Estimates, from a fitted model

For each compound: ML-estimated refraction index; ML-estimated band gap [electronvolts]
K₂MnO₁₂P₄, 1.55, 5.34
Lu₂Bi₄O₉, 2.36, 2.79
NiH₄(ClO)₂, 1.66, 4.19
K₆Li₆MgAl₄F₂₆, 1.37, 10.67
Cd₀.₉Be₀.₁S, 2.33, 2.63
La₃Sc₅O₁₂, 2.08, 5.81
Na₃K₃Al₂F₁₂, 1.35, 10.20
SrBr₂O₆, 1.69, 5.31
BaSrO₂, 1.90, 4.64
In₂Ga₂TeO₈, 1.99, 3.69
Gd₀.₀₈Y₁.₉₂Ru₂O₇, 2.69, 0.71
Li2AgBiF6, 1.64, 3.88
CsVAs₃H₇O₁₃, 1.65, 2.73
NbH₄VO₃, 2.36, 1.54
CaBr2O6, 1.70, 5.44
K4ZnMo3O12, 1.72, 4.01
AlV2H3O8, 1.87, 3.16
TbNdO₃, 2.09, 4.96
Rb2VO2(AsO4), 1.70, 3.11
NaTa2P2H9O7, 1.85, 3.73
Rb₃B₂Au₃C₆N₈, 1.74, 3.79
Na₃CdI₅, 1.85, 3.86
(PH₄)₂PdCl₆, 1.74, 3.32
Cs₃VSe₄, 2.16, 1.90
RbLiTeO4, 1.63, 3.86
Ca₀.₃₆₄₅Pb₀.₀₄₀₅Sr₀.₃₃₆Eu₀.₂₅₉Cl₂ (Fm3̄m, cubic), 1.66, 3.83
NH4MnCl3, 1.66, 4.90
EuH2CClO3, 1.73, 3.15
HBrO₃, 1.76, 5.10
YbNbSe4, 3.08, 1.04
Ca₀.₁₈Eu₀.₃₂F₂.₈₂, 1.61, 2.85
Sr₂Li₃In₃Se₈, 2.42, 2.45